{"formula": "monoclinic Cu10 Fe5 S8 Sn5 Te12", "sg": "P2₁/c", "case": "at 300 K", "xc": "ML-r²SCAN+rVV10", "isotopically pure lattice thermal conductivity [W m⁻¹ K⁻¹]": 1.32}
{"formula": "triclinic bismuth palladium fluoride (BiPdF₆)", "sg": "P-1", "case": "at 300 K", "xc": "ML-DFT (r2SCAN)", "isotopically pure lattice thermal conductivity [W m⁻¹ K⁻¹]": 1.88}
{"formula": "RbAgTe", "sg": "P213", "case": "at 300 K", "xc": "ML-DFT (r2SCAN)", "isotopically pure lattice thermal conductivity [W m⁻¹ K⁻¹]": 0.41}
{"formula": "Ag2CdSnSe3S", "sg": "Cm", "case": "at 300 K", "xc": "ML-r²SCAN+rVV10", "isotopically pure lattice thermal conductivity [W m⁻¹ K⁻¹]": 0.49}
{"formula": "orthorhombic In2 Na2 S1 Se4", "sg": "Pna2₁", "xc": "ML-DFT (r2SCAN)", "directionally averaged lattice thermal conductivity κl at room temperature for a monoisotopic composition (Peierls–Boltzmann equation, r2SCAN) [W m⁻¹ K⁻¹]": 0.69}
{"formula": "Hf4GaCu7O12", "sg": "Cmme", "case": "at 300 K", "xc": "ML-DFT (r2SCAN)", "isotopically pure lattice thermal conductivity [W m⁻¹ K⁻¹]": 5.9}
{"formula": "W2O5I2", "sg": "C2/m", "case": "temperature: 300", "xc": "ML-DFT (r2SCAN)", "directionally averaged lattice thermal conductivity κl at room temperature for a monoisotopic composition (Peierls–Boltzmann equation, r2SCAN) [W m⁻¹ K⁻¹]": 5.3}
{"formula": "ZnTmON", "sg": "R3m", "case": "temperature: 300", "xc": "ML-DFT (r2SCAN)", "directionally averaged lattice thermal conductivity κl at room temperature for a monoisotopic composition (Peierls–Boltzmann equation, r2SCAN) [W m⁻¹ K⁻¹]": 15.8}
{"formula": "tetragonal As2 Au9 S12 Sb1", "sg": "I-42m", "case": "at 300 K", "xc": "ML-DFT (r2SCAN)", "isotopically pure lattice thermal conductivity [W m⁻¹ K⁻¹]": 0.61}
{"formula": "hexagonal At3 N1 Pr4 S3", "sg": "P6₃mc", "case": "at 300 K", "xc": "ML-DFT (r2SCAN)", "isotopically pure lattice thermal conductivity [W m⁻¹ K⁻¹]": 0.67}
{"formula": "Dy2O2S", "sg": "P-3m1", "case": "at 300 K", "xc": "ML-DFT (r2SCAN)", "isotopically pure lattice thermal conductivity [W m⁻¹ K⁻¹]": 16.4}
{"formula": "tetragonal strontium terbium palladium oxide (SrTb₂PdO₅)", "sg": "P4/mbm", "case": "at 300 K", "xc": "ML-DFT (r2SCAN)", "isotopically pure lattice thermal conductivity [W m⁻¹ K⁻¹]": 2.69}
{"formula": "monoclinic As1 Cu1 In2 Te2", "sg": "Pm", "case": "at 300 K", "xc": "ML-r²SCAN+rVV10", "isotopically pure lattice thermal conductivity [W m⁻¹ K⁻¹]": 8.0}
{"formula": "tetragonal ordered CaTe₀.₇₅S₀.₂₅", "sg": "P-4m2", "case": "at 300 K", "xc": "ML-r²SCAN+rVV10", "isotopically pure lattice thermal conductivity [W m⁻¹ K⁻¹]": 2.57}
{"formula": "rhombohedral yttrium bismuth selenide (YBiSe₃)", "sg": "R3m", "xc": "ML-r²SCAN+rVV10", "directionally averaged lattice thermal conductivity κl at room temperature for a monoisotopic composition (Peierls–Boltzmann equation, r2SCAN) [W m⁻¹ K⁻¹]": 3.07}
{"formula": "monoclinic Ba4 Br4 Ge1", "sg": "C2/m", "case": "at 300 K", "xc": "ML-r²SCAN+rVV10", "isotopically pure lattice thermal conductivity [W m⁻¹ K⁻¹]": 1.07}
{"formula": "PbVO4", "sg": "C2/m", "case": "at 300 K", "xc": "ML-r²SCAN+U", "isotopically pure lattice thermal conductivity [W m⁻¹ K⁻¹]": 1.71}
{"formula": "tetragonal Ag1 Be1 Cu1 Si1 Te4", "sg": "I-4", "case": "at 300 K", "xc": "ML-r²SCAN+rVV10", "isotopically pure lattice thermal conductivity [W m⁻¹ K⁻¹]": 4.2}
{"formula": "monoclinic Ag1 Lu2 Mg8 Na1 S12", "sg": "Pm", "xc": "ML-DFT (r2SCAN)", "directionally averaged lattice thermal conductivity κl at room temperature for a monoisotopic composition (Peierls–Boltzmann equation, r2SCAN) [W m⁻¹ K⁻¹]": 1.31}
{"formula": "tetragonal calcium beryllium telluride (CaBeTe₂)", "sg": "I-42d", "xc": "ML-r²SCAN+rVV10", "directionally averaged lattice thermal conductivity κl at room temperature for a monoisotopic composition (Peierls–Boltzmann equation, r2SCAN) [W m⁻¹ K⁻¹]": 1.62}
{"formula": "Ra2NiF6", "sg": "I4/mmm", "case": "at 300 K", "xc": "ML-r²SCAN+U", "isotopically pure lattice thermal conductivity [W m⁻¹ K⁻¹]": 1.93}
{"formula": "orthorhombic strontium silicide (Sr₂Si)", "sg": "Pnma", "case": "at 300 K", "xc": "ML-DFT (r2SCAN)", "isotopically pure lattice thermal conductivity [W m⁻¹ K⁻¹]": 1.56}
{"formula": "triclinic Cd1 Ge1 Ni2 Te4", "sg": "P1", "case": "at 300 K", "xc": "ML-r²SCAN+rVV10", "isotopically pure lattice thermal conductivity [W m⁻¹ K⁻¹]": 2.05}
{"formula": "Zn2MgGeSe4", "sg": "I-42m", "xc": "ML-DFT (r2SCAN)", "directionally averaged lattice thermal conductivity κl at room temperature for a monoisotopic composition (Peierls–Boltzmann equation, r2SCAN) [W m⁻¹ K⁻¹]": 4.2}
{"formula": "orthorhombic Ge1 Se2 Sr1", "sg": "Pmc2₁", "xc": "ML-r²SCAN+rVV10", "directionally averaged lattice thermal conductivity κl at room temperature for a monoisotopic composition (Peierls–Boltzmann equation, r2SCAN) [W m⁻¹ K⁻¹]": 2.22}
{"formula": "orthorhombic Br1 Ca1 F1", "sg": "Pna2₁", "case": "at 300 K", "xc": "ML-DFT (r2SCAN)", "isotopically pure lattice thermal conductivity [W m⁻¹ K⁻¹]": 1.55}
{"formula": "rhombohedral cesium strontium bromide (Cs₆SrBr₈)", "sg": "R3", "xc": "ML-DFT (r2SCAN)", "directionally averaged lattice thermal conductivity κl at room temperature for a monoisotopic composition (Peierls–Boltzmann equation, r2SCAN) [W m⁻¹ K⁻¹]": 0.36}
{"formula": "orthorhombic Al3 B4 Lu1 O12", "sg": "Pmmm", "case": "temperature: 300", "xc": "ML-DFT (r2SCAN)", "directionally averaged lattice thermal conductivity κl at room temperature for a monoisotopic composition (Peierls–Boltzmann equation, r2SCAN) [W m⁻¹ K⁻¹]": 10.4}
{"formula": "cubic nickel scandium oxide (NiSc₂O₄)", "sg": "Fd-3m", "case": "at 300 K", "xc": "ML-DFT (r2SCAN)", "isotopically pure lattice thermal conductivity [W m⁻¹ K⁻¹]": 16.9}
{"formula": "tetragonal O5 Pr2 S1 Tl4", "sg": "I4/mmm", "case": "temperature: 300", "xc": "ML-r²SCAN+rVV10", "directionally averaged lattice thermal conductivity κl at room temperature for a monoisotopic composition (Peierls–Boltzmann equation, r2SCAN) [W m⁻¹ K⁻¹]": 1.61}
{"formula": "double perovskite Sr₂MnUO₆", "case": "at 300 K", "xc": "ML-r²SCAN+U", "isotopically pure lattice thermal conductivity [W m⁻¹ K⁻¹]": 2.98}
{"formula": "monoclinic As1 Cu2 F1 O4", "sg": "C2/c", "case": "at 300 K", "xc": "ML-DFT (r2SCAN)", "isotopically pure lattice thermal conductivity [W m⁻¹ K⁻¹]": 1.88}